Calculated results with some random noise added

approximate HSE06 gives the Zr_Si-V_Si complex in alpha-quartz SiO2 (P3221) (remark: Zr_Si–v_Si can rearrange into a lower defect) a ε(0/-1) above the valence band maximum of 2.43 eV.
approximate HSE06 predicts that one Li atom in an interstitial position and Mg on the Hf sublattice on neighbouring sites in monoclinic HfO2 (remark: at or just beyond a band edge in HSE06) has a E(-1/-2) − E_VBM of 5.8 eV.
approximate HSE06 gives Mg on Al's site next to a vacancy of Al in wurtzite AlN (remark: Mg_Al–v_Al can rearrange into a lower defect) a ε(0/-1) referenced to the valence band edge of 1.49 eV.